Estimates for ideal, clean interfaces

{"compound": "WN(10-10) on a Cu2HgSiTe4(110) substrate", "method": "surrogate r²SCAN+rVV10", "remark": "this method failed a lab check: work of separation", "work of separation W_sep [J/m2]": 0.73}